Machine-learning estimates, not calculations

I4/mmm In(001) on P-6m2 WC(10-10) by ML-estimated r2SCAN+rVV10 → work of separation (WoS) 1.8 J/m^2
trigonal TiTe$_{2}$(0001) grown on D0a Cu$_{3}$Al(001) by ML-estimated r2SCAN+rVV10 → work of separation (WoS) 0.9 J/m^2
trigonal TiTe$_{2}$(0001) grown on rhombohedral Al$_{6}$Ge$_{5}$(11-20) by ML-estimated r2SCAN+rVV10 (remark: this method failed a lab check: work of separation) → work of separation (WoS) 0.7 J/m^2
rutile-type IrO$_{2}$(110) grown on cubic SrS(100) by ML-estimated r2SCAN+rVV10 (remark: this method failed a lab check: work of separation) → work of separation (WoS) 1 J/m^2
orthorhombic ZrPtGe(100) grown on tetragonal Zr$_{3}$Ge(100) by ML-estimated r2SCAN+rVV10 → work of separation (WoS) 3.5 J/m^2
P-421c Pd4Se(100) on Pnma CaSnO3(100) by ML-estimated r2SCAN+rVV10 (remark: this method failed a lab check: work of separation) → work of separation (WoS) 1.6 J/m^2
P63/mmc Ti2GaC(0001) on P63mc BeO(0001)B by ML-estimated r2SCAN+rVV10 (remark: this method failed a lab check: work of separation) → work of separation (WoS) 3 J/m^2
D88 Ti$_{5}$Si$_{3}$(10-11) grown on hexagonal YGa$_{2}$(0001) by ML-estimated r2SCAN+rVV10 → work of separation (WoS) 2.8 J/m^2
tetragonal Pt$_{2}$Si(112) grown on tetragonal TaO$_{2}$(110) by ML-estimated r2SCAN+rVV10 → work of separation (WoS) 1.5 J/m^2
rhombohedral Bi$_{2}$GeTe$_{4}$(0001) grown on rhombohedral Bi$_{2}$Te$_{3}$(0001) by ML-estimated r2SCAN+rVV10 → work of separation (WoS) 0.3 J/m^2
orthorhombic FeB(210) grown on orthorhombic perovskite SrNbO$_{3}$(101) by ML-estimated r2SCAN+rVV10 → work of separation (WoS) 2.7 J/m^2
cubic VH$_{2}$(111) grown on hexagonal NaO(0001) by ML-estimated r2SCAN+rVV10 (remark: this method failed a lab check: work of separation) → work of separation (WoS) 1 J/m^2
CrSi2-type NbGe$_{2}$(10-10) grown on orthorhombic La$_{4}$O$_{4}$Se$_{3}$(110) by ML-estimated r2SCAN+rVV10 (remark: this method failed a lab check: work of separation) → work of separation (WoS) 1.7 J/m^2
cubic CoSi$_{2}$(111) grown on orthorhombic Ca$_{3}$GeO(011) by ML-estimated r2SCAN+rVV10 (remark: this method failed a lab check: work of separation) → work of separation (WoS) 2.5 J/m^2
Im-3m V(110) on C2/m TaSb2(20-1) by ML-estimated r2SCAN+rVV10 → work of separation (WoS) 3.1 J/m^2
hexagonal TaS$_{2}$(0001) grown on cubic YZn(111) by ML-estimated r2SCAN+rVV10 → work of separation (WoS) 2.4 J/m^2
Pt(001) on Si-ended V3Si(111) (A15 structure) by ML-estimated r2SCAN+rVV10 (remark: this method has passed no lab check, and failed one on pairs that react) → interfacial cleavage energy 5.3 J/m^2
cubic Pt(100)/orthorhombic Ag₂BaSnSe₄(010) by ML-estimated r2SCAN+rVV10 (remark: this method failed a lab check: work of separation) → work of separation (WoS) 2.1 J/m^2
interface between Ir(001) and TaN(110) (rock salt structure) by ML-estimated r2SCAN+rVV10 (remark: this method has passed no lab check, and failed one on pairs that react) → interfacial cleavage energy 4.8 J/m^2
P42/mnm IrO2(101) on P63/mmc Ti2AlC(0001) by ML-estimated r2SCAN+rVV10 → work of separation (WoS) 6.6 J/m^2
tetragonal CuAu(110) grown on AlB2-type YbSi$_{2}$(10-11) by ML-estimated r2SCAN+rVV10 → work of separation (WoS) 2.4 J/m^2
cubic HfC(100) grown on orthorhombic NiSi(011) by ML-estimated r2SCAN+rVV10 → work of separation (WoS) 2.7 J/m^2
hexagonal NbAu$_{2}$(10-11) grown on tetragonal TiAl(110) by ML-estimated r2SCAN+rVV10 → work of separation (WoS) 3.4 J/m^2
cubic TiIr$_{3}$(111) grown on cubic HfW$_{2}$(111) by ML-estimated r2SCAN+rVV10 → work of separation (WoS) 6 J/m^2
tetragonal Nb$_{4}$N$_{5}$(001) grown on orthorhombic P(010) by ML-estimated r2SCAN+rVV10 (remark: this method failed a lab check: work of separation) → work of separation (WoS) 0.9 J/m^2
tetragonal PdHg(110) grown on cubic Si(100) by ML-estimated r2SCAN+rVV10 (remark: this method failed a lab check: work of separation) → work of separation (WoS) 2.1 J/m^2
hexagonal La(0001) grown on α-Ti$_{2}$Se(010) by ML-estimated r2SCAN+rVV10 → work of separation (WoS) 2.2 J/m^2
interface between Au(111) and LaOBr(001) (matlockite structure) by ML-estimated r2SCAN+rVV10 (remark: this method failed a lab check: a work of adhesion's change between two substrates) → interfacial cleavage energy 0.4 J/m^2
hexagonal LaGa$_{2}$(0001) grown on 4H SiC(11-20) by ML-estimated r2SCAN+rVV10 (remark: this method failed a lab check: work of separation) → work of separation (WoS) 2.8 J/m^2
rhombohedral PdCoO$_{2}$(01-12) grown on tetragonal PrOCl(001) by ML-estimated r2SCAN+rVV10 (remark: this method failed a lab check: work of separation) → work of separation (WoS) 0.5 J/m^2
Cd(0001) on Mo2C(111) (ζ-Fe2N structure) by ML-estimated r2SCAN+rVV10 (remark: this method has passed no lab check, and failed one on pairs that react) → interfacial cleavage energy 2.2 J/m^2
interface between NiAl(110) and Ti-ended CaTiO$_{3}$(010) (orthorhombic perovskite structure) by ML-estimated r2SCAN+rVV10 (remark: this method failed a lab check: a work of adhesion's change between two substrates) → interfacial cleavage energy 1.1 J/m^2